At the ML-r2SCAN on a learned potential's paths level, V_F migration in AsCu8F4O16Sb3 (C2/c) (ion charge: -1, path: the easiest) shows a migration barrier of 1.1 eV.

According to ML-r2SCAN on a learned potential's paths, Sr migration by the vacancy mechanism in Sr2V2O7 (P-1) (charge: 2, path: the easiest) has a migration barrier of 1.4 eV.